Machine-learning estimates, not calculations

Formula	Symmetry	Case	Method	Remark	Result
bixbyite In2O3	Ia-3	Re on In's site next to Te on O's site	ML-DFT-HSE06	-	binding energy (positive if they attract) (between neutral defects) 0.74 eV
monoclinic HfO2	P21/c, No. 14	Lu_Hf-As_Hf complex	ML-predicted DFT-HSE06	shallow levels aren't counted	transition level above valence band (0/-2) 3.5 eV
tetragonal O2 Sn1	No. 136	vacancy-mediated Re diffusion on the Sn sublattice, rutile, q = -1	ML-predicted DFT-HSE06	-	migration barrier 3.92 eV
C	Fd-3m, No. 227	C_i-O_C complex	estimated DFT-HSE06	-	binding energy (positive if they attract) (O_C(0) + C_i(0) → O_C–C_i(0)) 5.34 eV
rhombohedral LiO3Ta	R3c, No. 161	diffusion of interstitial Au, singly negative	ML-DFT-r2SCAN	-	migration barrier 1.12 eV
hexagonal GeO2	-	Sb_Ge-Li_Ge complex	ML-estimated DFT-HSE06	-	binding energy (positive if they attract) (Li_Ge(0) + Sb_Ge(+1) → Li_Ge–Sb_Ge(+1)) 0.88 eV
ZrSiO4	I41/amd	Sn on Si's site next to interstitial Zr	estimated DFT-HSE06	-	binding energy (positive if they attract) (Sn_Si(0) + Zr_i(+1) → Sn_Si–Zr_i(+1)) 1.37 eV
AlN	-	Cl_i-Be_Al complex	ML-predicted DFT-HSE06	shallow levels aren't counted	transition level above valence band (-1/-2) 4.12 eV
tetragonal O2Zr	P42/nmc, No. 137	diffusion of the Te_O-V_O complex, doubly negative	estimated DFT-r2SCAN	-	migration barrier 3.55 eV
CdTe	-	Hf_Cd-Cl_Te complex	ML-estimated DFT-HSE06	shallow levels aren't counted	transition level above valence band (+3/+1) 0.97 eV
MgO	-	Sc_Mg-Ca_Mg complex	surrogate DFT-HSE06	shallow levels aren't counted	transition level above valence band (+1/0) 6.19 eV
4H-CSi	P63mc, No. 186	Si_C-Mg_Si complex	estimated DFT-HSE06	shallow levels aren't counted	transition level above valence band (0/-1) 1.39 eV
ordered Hf0.5Zr0.5O2	Pc, No. 7	V_Hf-Cu_Hf complex, compositionally ordered alloy	ML-estimated DFT-HSE06	shallow levels aren't counted	transition level above valence band (-4/-5) 2.3 eV
bromellite (BeO)	-	Fe_i-F_i complex	ML-estimated DFT-HSE06	-	binding energy (positive if they attract) (F_i(-1) + Fe_i(+2) → F_i–Fe_i(+1)) 2.31 eV
sinoite (N2OSi2)	-	K_i-Ca_Si complex	estimated DFT-HSE06	-	binding energy (positive if they attract) (Ca_Si(-2) + K_i(+1) → Ca_Si–K_i(-1)) 2.13 eV
zinc-blende Si0.5Ge0.5	-	Li_i-F_Si complex, compositionally ordered alloy	estimated DFT-HSE06	-	binding energy (positive if they attract) (F_Si(+1) + Li_i(+1) → F_Si–Li_i(+2)) 0.44 eV
zinc-blende BN	F-43m, No. 216	diffusion of interstitial K, singly positive	ML-DFT-r2SCAN	-	migration barrier 1.86 eV
β-N4Si3	P63/m, No. 176	H_i-Br_N complex	ML-estimated DFT-HSE06	-	binding energy (positive if they attract) (Br_N(-2) + H_i(-1) → Br_N–H_i(-3)) -0.5 eV
wurtzite GaN	P63mc	In on Ga's site next to a vacancy of Ga	ML-estimated DFT-HSE06	shallow levels aren't counted	transition level below conduction band (-1/-2) 1.35 eV
SiO2	P3221	P migration by the interstitial mechanism, α-quartz, charge +5	ML-predicted DFT-HSE06	-	migration barrier 1.94 eV
alpha-Al2O3	R-3c	La on Al's site next to Sb on Al's site	ML-predicted DFT-HSE06	-	binding energy (positive if they attract) (La_Al(0) + Sb_Al(+2) → La_Al–Sb_Al(+2)) 0.35 eV
2H-MoS2	P63/mmc, No. 194	Sc_Mo-Na_Mo complex	surrogate DFT-HSE06	shallow levels aren't counted	transition level above valence band (-2/-3) 0.97 eV
TeZn	-	Zr_Zn-Sr_Zn complex	ML-predicted DFT-HSE06	-	binding energy (positive if they attract) (Sr_Zn(0) + Zr_Zn(0) → Sr_Zn–Zr_Zn(0)) 0.09 eV
Ge	-	Ni_i-Cl_i complex	surrogate DFT-HSE06	shallow levels aren't counted	transition level above valence band (+1/0) 0.61 eV
bixbyite O3Y2	-	Ta_Y-Ga_Y complex	ML-predicted DFT-HSE06	-	binding energy (positive if they attract) (Ga_Y(-2) + Ta_Y(0) → Ga_Y–Ta_Y(-2)) 0.55 eV
rutile O2Ti	-	Zn_Ti-Mo_Ti complex	ML-estimated DFT-HSE06	shallow levels aren't counted	transition level above valence band (0/-1) 2.45 eV
AsGa	-	Fe_i-S_As complex	ML-DFT-HSE06	-	binding energy (positive if they attract) (S_As(+1) + Fe_i(+1) → S_As–Fe_i(+2)) -0.38 eV
Si	-	F_i-S_Si complex	surrogate DFT-HSE06	-	binding energy (positive if they attract) (S_Si(0) + F_i(+1) → S_Si–F_i(+1)) 1.86 eV
InP	-	P_In-Lu_In complex	estimated DFT-HSE06	-	binding energy (positive if they attract) (Lu_In(0) + P_In(+1) → Lu_In–P_In(+1)) 0.16 eV
Ir	-	diffusion of the Ge_Ir-V_Ir complex	surrogate DFT-r2SCAN	-	migration barrier 2.12 eV
α-OSn	P4/nmm, No. 129	Cr_i-Al_Sn complex	ML-predicted DFT-HSE06	-	binding energy (positive if they attract) (Al_Sn(-1) + Cr_i(+2) → Al_Sn–Cr_i(+1)) 1.13 eV
zircon-type HfO4Si	-	Y_Hf-Cd_Hf complex	ML-estimated DFT-HSE06	shallow levels aren't counted	transition level above valence band (+1/0) 0.08 eV